Surrogate-model predictions

According to ML-HSE06, a Mg–Bi defect pair (MgSi–BiC) in 4H-silicon carbide has a binding energy for (Bi$_{\mathrm{C}}$-Mg$_{\mathrm{Si}}$)$^{-1}$ formed from Bi$_{\mathrm{C}}^{+1}$ + Mg$_{\mathrm{Si}}^{-2}$ (positive means attraction) of 1.68 eV.
According to ML-estimated HSE06, a Cu–Be defect pair (CuIn–BeIn) in zinc blende indium phosphide in F$\bar{4}$3m, No. 216 has a binding energy for (Be$_{\mathrm{In}}$-Cu$_{\mathrm{In}}$)$^{-1}$ formed from Be$_{\mathrm{In}}^{-1}$ + Cu$_{\mathrm{In}}^{0}$ (positive means attraction) of 0.14 eV.
According to surrogate HSE06, an In–B defect pair (InCa–BCa) in CaF$_2$ (calcium fluoride) in Fm$\bar{3}$m, No. 225 has a binding energy for (B$_{\mathrm{Ca}}$-In$_{\mathrm{Ca}}$)$^{+3}$ formed from B$_{\mathrm{Ca}}^{+2}$ + In$_{\mathrm{Ca}}^{+1}$ (positive means attraction) of -0.31 eV.
According to surrogate HSE06, a Nb–Be defect pair (NbW–BeW) in 2H-tungsten diselenide has a binding energy for (Be$_{\mathrm{W}}$-Nb$_{\mathrm{W}}$)$^{-1}$ formed from Be$_{\mathrm{W}}^{0}$ + Nb$_{\mathrm{W}}^{-1}$ (positive means attraction) of 0.29 eV.
According to ML-estimated HSE06, a vacancy–La defect pair (VHf–LaHf) in ordered Hf$_{0.5}$Zr$_{0.5}$O$_2$ in Pc, No. 7 (ordered alloy) has a binding energy for neutral defects (positive means attraction) of 1.22 eV.
At the ML-estimated HSE06 level, a Zr–F defect pair (ZrZn–FSe) in zinc blende ZnSe shows a binding energy for (F$_{\mathrm{Se}}$-Zr$_{\mathrm{Zn}}$)$^{+3}$ formed from F$_{\mathrm{Se}}^{+1}$ + Zr$_{\mathrm{Zn}}^{+2}$ (positive means attraction) of -0.47 eV.
According to ML-predicted HSE06, vanadium at an interstitial site complexed with Sr replacing Hf in m-hafnium oxide has a binding energy for (Sr$_{\mathrm{Hf}}$-vanadium$_{\mathrm{i}}$)$^{-2}$ formed from Sr$_{\mathrm{Hf}}^{-2}$ + vanadium$_{\mathrm{i}}^{0}$ (positive means attraction) of 0.4 eV.
According to estimated HSE06, a Co–La defect pair (Co$_{\mathrm{i}}$–La$_{\mathrm{Hf}}$) in zircon-type hafnium silicate has a binding energy for (La$_{\mathrm{Hf}}$-Co$_{\mathrm{i}}$)$^{+1}$ formed from La$_{\mathrm{Hf}}^{-1}$ + Co$_{\mathrm{i}}^{+2}$ (positive means attraction) of 1.01 eV.
According to estimated HSE06, a Cu–Ca defect pair (Cu$_{\mathrm{i}}$–Ca$_{\mathrm{Si}}$) in α-quartz silica in P3$_2$21, No. 154 has a binding energy for (Ca$_{\mathrm{Si}}$-Cu$_{\mathrm{i}}$)$^{+2}$ formed from Ca$_{\mathrm{Si}}^{0}$ + Cu$_{\mathrm{i}}^{+2}$ (positive means attraction) of 1.98 eV.
According to ML-predicted HSE06, Zn on Cu's site next to a vacancy of Cu in Cu2O in Pn-3m has a binding energy for Fermi energy at the valence band edge (positive means attraction) of 0.8 eV.
According to estimated HSE06, a Sr–Ga defect pair (SrZn–GaZn) in cubic zinc telluride has a binding energy for (Ga$_{\mathrm{Zn}}$-Sr$_{\mathrm{Zn}}$)$^{-1}$ formed from Ga$_{\mathrm{Zn}}^{-1}$ + Sr$_{\mathrm{Zn}}^{0}$ (positive means attraction) of 0.11 eV.
At the ML-predicted HSE06 level, interstitial F next to interstitial Ni in wurtzite GaN in P63mc shows a binding energy for neutral defects (positive means attraction) of 2.12 eV.
According to estimated HSE06, a Zn–F defect pair (ZnAl–FAs) in zinc blende aluminum arsenide in F$\bar{4}$3m, No. 216 has a binding energy for (F$_{\mathrm{As}}$-Zn$_{\mathrm{Al}}$)$^{+1}$ formed from F$_{\mathrm{As}}^{+2}$ + Zn$_{\mathrm{Al}}^{-1}$ (positive means attraction) of 1.24 eV.
According to ML-estimated HSE06, Ti on Mo's site next to interstitial Li in 2H-MoS2 in P63/mmc has a binding energy for neutral defects (positive means attraction) of 1.75 eV.
According to surrogate HSE06, a Zr–Hf defect pair (ZrZn–HfZn) in wurtzite zinc oxide in P6$_3$mc, No. 186 has a binding energy for Fermi energy at the conduction band edge (positive means attraction) of -0.85 eV.
At the ML-estimated HSE06 level, F on O's site next to interstitial O in bixbyite In2O3 in Ia-3 shows a binding energy for Fermi energy at the conduction band edge (positive means attraction) of 1.88 eV.